Surrogate-model predictions

Compound & System & Functional & Remark & (0/2−) defect level below the bottom of the conduction band [eV] \\
\hline
anatase (titanium dioxide) & Ba$_\text{Ti}$–Sn$_\text{Ti}$ & ML-estimated HSE06 & shallow levels aren't counted & 2.04 \\